Predictions of a model fitted to DFT for known or invented materials (not first-principles results):

ML-RPBE run on (1 1 0) cubic TiCo surface in No. 221 finished: RPBE ΔE_ads(*H) = -0.69 eV
ML-RPBE run on (1 0 0) monoclinic Sr12Ir3Pt surface in No. 11 finished: RPBE ΔE_ads(*H) = -0.62 eV
an ML model of the study of adsorption in HSE06+D4 (starting from r2SCAN+rVV10's structures) run on (10-12) trigonal HfTa4Ti2SiC3 surface in No. 164 finished: E_ads of CO (HSE06+D4) = -3.29 eV
ML-RPBE run on Sc4In3C in Cmmm, (010) surface finished: RPBE ΔE_ads(*N) = -1.14 eV
ML-RPBE run on (3 3 -1) monoclinic Zr2TeSe3 surface in No. 9 finished: RPBE ΔE_ads(*H) = 0.45 eV
an ML model of the study of adsorption in HSE06 (starting from r2SCAN+rVV10's structures) run on Rb2NaInSb2 in Ibam, (010) surface finished: sulfur adsorption energy calculated with the HSE06 hybrid functional = -0.15 eV
an ML model of the study of adsorption in HSE06 (starting from r2SCAN's structures) run on (0 0 1) orthorhombic Mo2Mn6P3 surface in No. 59 finished: ΔE_ads(OH) at the HSE06 level = -1.07 eV
ML-RPBE run on (1 1 0) cubic SnSi surface in No. 216 finished: RPBE ΔE_ads(*N) = 0.01 eV
ML-RPBE run on (2 1 0) tetragonal Ni13Al2Te5 surface in No. 87 finished: RPBE ΔE_ads(*N) = 0.70 eV
an ML model of the study of adsorption in HSE06+D4 (starting from r2SCAN+rVV10's structures) run on orthorhombic OsSi2 (osmium disilicide) in No. 59, (1 1 0)-oriented surface finished: HSE06-D4 Ead of S = -1.33 eV
an ML model of the study of adsorption in HSE06 (starting from r2SCAN's structures) run on (0 2 1) monoclinic P4V2Te11 surface in No. 14 finished: oxygen adsorption energy calculated with the HSE06 hybrid functional = 0.68 eV
ML-RPBE run on (0 0 1) tetragonal LaGa2Al2B surface in No. 123 finished: RPBE ΔE_ads(*C) = 2.70 eV
ML-r2SCAN run on YIr2Al2 in P4/nmm, (100) surface finished: adsorption energy E_ads of H at the r2SCAN level = -0.91 eV
ML-RPBE run on (0 0 1) tetragonal SrAu4ZnIn surface in No. 119 finished: ΔE_OOH* (RPBE) = 2.87 eV
ML-RPBE run on cubic AlAs (aluminium arsenide) in No. 216, (1 1 0)-oriented surface finished: ΔE_OH* (RPBE) = -0.03 eV
ML-BEEF-vdW, on RPBE's structures run on (01-18) rhombohedral Ti4CIr3 surface in No. 166 finished: adsorption energy ΔE_O calculated with the BEEF-vdW functional = -2.15 eV
ML-RPBE run on (10-10) trigonal ZnGe2O6 surface in No. 150 finished: RPBE ΔE_ads(*H) = -1.16 eV
ML-r2SCAN run on (0 2 1) orthorhombic LaCoSi3 surface in No. 65 finished: E_ads of H2O (r2SCAN) = -0.75 eV
an ML model of the study of adsorption in HSE06+D4 (starting from r2SCAN's structures) run on (1 0 3) tetragonal Ta2NbPd2 surface in No. 139 finished: HSE06-D4 Ead of H = -1.11 eV
ML-BEEF-vdW, on RPBE's structures run on TiRhIrGa in I-4m2, (211) surface finished: adsorption energy ΔE_H calculated with the BEEF-vdW functional = -0.52 eV
ML-r2SCAN run on (2 1 1) cubic ScFe2Ge surface in No. 218 finished: adsorption energy E_ads of F at the r2SCAN level = -2.59 eV
an ML model of the study of adsorption in HSE06 (starting from r2SCAN's structures) run on (10-14) rhombohedral CeBN2 surface in No. 166 finished: hydrogen adsorption energy calculated with the HSE06 hybrid functional = -0.25 eV
ML-r2SCAN run on Ba3Pd4Bi4 in Immm, (211) surface finished: adsorption energy E_ads of S at the r2SCAN level = -1.35 eV
an ML model of the study of adsorption in HSE06+D4 (starting from r2SCAN's structures) run on (1 0 0) orthorhombic La2SnBi6 surface in No. 38 finished: E_ads of OH (HSE06+D4) = -0.99 eV